Approximate values from a learned model for known or invented materials (not simulated directly)

Calculations on a neutral O vacancy in Ti3SnO2(TaO4)4 in C2/m (O-rich) with ML-r2SCAN yield a defect formation energy of 3.97 eV.
Calculations on RbBBr4 in Cmcm with ML-r2SCAN+rVV10 yield an estimated band gap of 5.02 eV.